| compound | functional | remark | Schottky barrier to the conduction band [eV] |
|---|---|---|---|
| HfSiS contact to antimonene monolayer | ML-r2SCAN+rVV10 with HSE06 band edges | this method failed a lab check | 1.22 |
| Co(101̄0) contact to PbI₂ monolayer | ML-r2SCAN+rVV10 with HSE06 band edges | this method failed a lab check | -0.10 |